Predictions of a model fitted to DFT for materials that may not exist (not simulated directly)

At the ML-r2SCAN meta-GGA level, a Ba$_{3}$Bi$_{2}$O(1 3 0) slab (Cmcm) shows a WF of 3.07 eV.
At the ML-r2SCAN+rVV10 with HSE06 band edges level, the lithium carbonate (001)–titanium nitride (001) interface shows an n-type SBH of 2.00 eV.
At the ML-r2SCAN meta-GGA level, the Nb–Mn antisite pair in MnNb$_{3}$ (Pm$\bar{3}$n) (charge: 0) shows an antisite pair formation energy (nearby sites) of 0.37 eV.
At the ML-r2SCAN+rVV10 level, amorphous Al58Hf24Ta18 oxide (remark: a learned potential made the glass) shows an energy of formation from the elements of -3.31 eV/atom.
According to ML-r2SCAN+rVV10, the calcium sulfide (100) [Fm$\bar{3}$m]/boron (11$\bar{2}$0) [R$\bar{3}$m] interface (remark: this method failed a lab check) has a work per unit area to separate the interface into two free surfaces of 1.21 J m⁻².
According to ML-r2SCAN+rVV10, F-43m YPtSb(110) on Im-3m Mo(110) (remark: this method failed a lab check) has a work per unit area to separate the interface into two free surfaces of 3.07 J m⁻².
At the ML-r2SCAN meta-GGA level, AlGa$_{5}$Li$_{2}$O$_{14}$Zn$_{4}$ (I$\bar{4}$) (at 300 K) shows an isotopically pure lattice thermal conductivity of 17.4 W/(m·K).
According to ML-r2SCAN and r2SCAN+rVV10, AgPtRhS$_{3}$ (P2$_{1}$) has an ε$_{∞}$ of 15.2.
According to ML-HSE06 hybrid DFT, BaO$_{4}$V$_{3}$ (I4/mmm) has an estimated band gap of 1.54 eV.
At the ML-r2SCAN+rVV10 level, 1L-WSe$_{2}$ supported on vanadium diselenide shows an unrelaxed W$_{sep}$ of 0.31 J m⁻².
At the ML-r2SCAN+rVV10 level, the zirconium monosilicide (111)–Pt$_{3}$Sn (111) interface (remark: this method failed a lab check) shows a reversible work per unit area to separate the interface into two free surfaces of 3.42 J m⁻².
According to ML-r2SCAN meta-GGA, amorphous Al61P29Si10 oxynitride with 14% N (remark: a learned potential made the glass) has a total dielectric constant (electronic + ionic) of 6.79.